Estimates from a network trained on simulations for real and hypothetical materials (not simulated directly)

Formula, Space group, Functional, "Absorption cross section per particle volume (C_abs/V) for a small sphere immersed in water, 400 to 700 nm [μm²/μm³]"
La4FeCu3, P2/m, ML-r2SCAN, 20.0